Machine-learning estimates, not calculations

At the ML-r2SCAN+rVV10 level, the cubic BaZrO<sub>3</sub>(110)/cubic PbSe(100) interface shows a work of separation of 0.68 J/m².
According to ML-r2SCAN+rVV10, the hexagonal AlB<sub>2</sub>(0001)/hexagonal K<sub>3</sub>Sb(10-10) interface (remark: this method failed a lab check: work of separation) has a work of separation of 0.75 J/m².
According to ML-r2SCAN+rVV10, the hexagonal MnBi(10-10)/hexagonal NbSi<sub>2</sub>(0001) interface has a work of separation of 1.72 J/m².
At the ML-r2SCAN+rVV10 level, the hexagonal PtSn(10-10)/trigonal SiO<sub>2</sub>(10-11) interface (remark: this method failed a lab check: work of separation) shows a work of separation of 1.58 J/m².
According to ML-r2SCAN+rVV10, the hexagonal NbAu<sub>2</sub>(11-20)/cubic MgAl<sub>2</sub>O<sub>4</sub>(100) interface (remark: this method failed a lab check: work of separation) has a work of separation of 1.86 J/m².
At the ML-r2SCAN+rVV10 level, Fm-3m Ag(111) on Pm-3m PrB6(111) shows a work of separation of 1.55 J/m².
According to ML-r2SCAN+rVV10, the monoclinic Cu<sub>6</sub>Sn<sub>5</sub>(001)/cubic LuIr<sub>2</sub>(110) interface has a work of separation of 3.59 J/m².
According to ML-r2SCAN+rVV10, the tetragonal Ti<sub>5</sub>Se<sub>4</sub>(110)/tetragonal RbN<sub>3</sub>(112) interface (remark: this method failed a lab check: work of separation) has a work of separation of 0.53 J/m².
According to ML-r2SCAN+rVV10, the orthorhombic PtGe(001)/tetragonal TaTe<sub>4</sub>(110) interface has a work of separation of 1.01 J/m².
According to ML-r2SCAN+rVV10, F-43m GaP(110) on Pm-3m TlBr(100) has a work of separation of 0.44 J/m².
According to ML-r2SCAN+rVV10, R-3c Ti2O3(01-12) on Im-3m Nb(110) has a work of separation of 2.57 J/m².
At the ML-r2SCAN+rVV10 level, Pm-3m FeNi3(111) on P6222 NbGe2(0001) shows a work of separation of 3.86 J/m².
At the ML-r2SCAN+rVV10 level, the tetragonal Cu<sub>2</sub>ZnSiTe<sub>4</sub>(001)/cubic Ca<sub>4</sub>Al<sub>6</sub>O<sub>13</sub>(100) interface shows a work of separation of 0.56 J/m².
At the ML-r2SCAN+rVV10 level, I4/mmm Ba2ZnN2(001) on R-3m LiRhO2(10-14) shows a work of separation of 1.38 J/m².
At the ML-r2SCAN+rVV10 level, Nb(110)/MoN-terminated MoN(11−20) (δ-MoN structure) (remark: this method has passed no lab check, and failed one on pairs that react) shows a work of separation of 4.54 J/m².
According to ML-r2SCAN+rVV10, the orthorhombic Cu<sub>3</sub>Ge(001)/rhombohedral BiI<sub>3</sub>(01-12) interface (remark: this method failed a lab check: work of separation) has a work of separation of 0.76 J/m².
At the ML-r2SCAN+rVV10 level, R-3m Sb(0001) on P6/mmm LaGa2(0001) shows a work of separation of 1.84 J/m².
According to ML-r2SCAN+rVV10, the cubic V<sub>3</sub>Sn(100)/rhombohedral NaLuS<sub>2</sub>(10-14) interface (remark: this method failed a lab check: work of separation) has a work of separation of 1.17 J/m².
At the ML-r2SCAN+rVV10 level, the hexagonal VB<sub>2</sub>(10-12)/rhombohedral KBiS<sub>2</sub>(10-14) interface (remark: this method failed a lab check: work of separation) shows a work of separation of 2.28 J/m².
At the ML-r2SCAN+rVV10 level, Pb(001)/W-terminated W<sub>2</sub>B(001) (CuAl2 structure) (remark: this method has passed no lab check, and failed one on pairs that react) shows a work of separation of 2.22 J/m².
At the ML-r2SCAN+rVV10 level, the cubic Mo<sub>3</sub>Si(100)/cubic V<sub>3</sub>Si(110) interface shows a work of separation of 5.4 J/m².
According to ML-r2SCAN+rVV10, the cubic KZnF<sub>3</sub>(110)/cubic La<sub>2</sub>O<sub>3</sub>(110) interface has a work of separation of 0.85 J/m².
At the ML-r2SCAN+rVV10 level, the tetragonal InGaP<sub>2</sub>(100) [zincblende (110)]/tetragonal PbBrF(001) interface shows a work of separation of 0.21 J/m².
At the ML-r2SCAN+rVV10 level, the cubic InP(100)/cubic Co<sub>3</sub>O<sub>4</sub>(100) interface shows a work of separation of 2.97 J/m².